| formula | symmetry | system | theory | remark | result |
|---|---|---|---|---|---|
| Zn$_{2}$SrBaO$_{2}$Te$_{2}$ | P3m1 | at 300 K | ML-r2SCAN | - | isotopically pure lattice thermal conductivity 3.7 W/(m K) |
| Zr$_{2}$Se$_{3}$(010) surface | Cc | - | ML-r²SCAN+rVV10 | - | work function 4.44 eV |
| AlLiB$_{14}$ | Imma | Ge$_{\mathrm{B}}$ | ML-DD-RSH-CAM | further charges may be stable | transition level above valence band (0/-1) 1.89 eV |
| cesium hexafluoroantimonate (CsSbF$_{6}$) | R-3 | - | ML-r2SCAN | - | electronic permittivity by r2SCAN 2.00 |
| ZrSn$_{2}$GeO$_{6}$(211) surface | Fm-3m | - | ML-r2SCAN | - | ionization potential 5.51 eV |
| Ag2YGaTe4 | I-4 | - | ML-r²SCAN and r²SCAN+rVV10 | - | static dielectric constant 10.4 |
| Mo$_{15}$Zr$_{8}$TeO$_{64}$(001) surface | Cm | - | ML-r2SCAN | - | surface energy 0.39 J/m² |
| Sn$_{4}$Cu$_{4}$CaLi | P4/nmm | V$_{\mathrm{Ca}}^{×}$, Ca-rich | ML-r2SCAN | - | formation energy 3.12 eV |
| TlInP$_{2}$ | P-4m2 | - | ML-B3LYP | without LO-TO splitting | highest zone-center phonon frequency 318 cm⁻¹ |
| Rh$_{4}$Mg$_{4}$Ca$_{3}$ | Immm | - | ML-r2SCAN | - | resistivity at 300 K 20.0 μΩ cm |
| Pnma ZrPtGe(001) on Fm-3m CaS(100) | - | - | ML-r²SCAN+rVV10 with HSE06 band edges | this method failed a lab check | electron barrier 0.85 eV |
| CuSrRaBaC$_{4}$O$_{12}$ | C2/c | - | ML-r2SCAN | - | mean electron effective mass 20.7 electron masses |
| ZnBeTa$_{2}$Na$_{2}$O$_{8}$ | Ibam | - | ML-HSE06 | - | estimated band gap 4.70 eV |
| AlAs/In$_{0.9375}$Al$_{0.0625}$P heterojunction grown on GaAs(110) | - | - | ML-HSE06 with spin–orbit coupling | this method failed a lab check | hole barrier from the first layer into the second -0.25 eV |
| Zr$_{8}$Ga$_{3}$Si$_{5}$Te$_{8}$(010) surface | Pm | - | ML-PBEsol | - | work function 4.65 eV |
| AlNiGd(101) surface | Pnma | - | ML-r2SCAN | - | work function 2.86 eV |
| TiPdGe on Ge(001) | - | - | ML-r²SCAN with HSE06 band edges | this method failed a lab check | electron barrier 0.56 eV |
| amorphous arsenic-tellurium-selenium-sulfur (7 at.% As, 34 at.% Te, 52 at.% Se and 7 at.% S) | - | - | ML-r²SCAN+D3 | a learned potential made the glass | estimated gap without tail states 1.17 eV |
| Ni$_{2}$RuCuSr$_{8}$(111) surface | P2/m | - | ML-r2SCAN | - | work function 2.53 eV |
| Zr$_{9}$Li$_{2}$C$_{6}$O$_{6}$ | C2/m | - | ML-r2SCAN | - | resistivity at 300 K 43.1 μΩ cm |
| Sr0.5Pb0.5TiO3/KSbO3 on SrTiO3(001) | - | - | an ML model of a dielectric-dependent hybrid with spin–orbit coupling | this method failed a lab check | electron barrier from the first layer into the second -2.47 eV |
| PtNb$_{2}$Zr$_{2}$(001) surface | I4/mmm | - | ML-r²SCAN+rVV10 | - | surface energy 2.12 J/m² |
| Pd$_{5}$Ga$_{3}$InMg$_{3}$ | Cmmm | - | ML-r2SCAN | - | estimated band gap 0.00 eV |
| IrYCa$_{2}$O$_{6}$ | P-1 | - | ML-PBEsol+U | - | static dielectric constant 23.0 |